| Compound | Space group | Case | Theory | Ionization potential (IP) [eV] |
|---|---|---|---|---|
| (210) Gd2SrO4 surface | #62 | from the bulk band edges | ML-r²SCAN | 5.2 |